# ML estimates for known or invented materials (not calculations)

ML-DFT-r2SCAN gives a-SiO2/(Dy,B)Ox/a-HfO2 (Dy:B = 75:25 in the interlayer) (remark: a learned potential made the glass; this method failed a lab check; the HfO2 is largely crystalline) a threshold shift of -0.31 V.
ML-r2SCAN+rVV10 with HSE06 band edges gives the Pb(110)–ZrNCl monolayer interface (remark: this method failed a lab check) an electron barrier of 0.1 eV.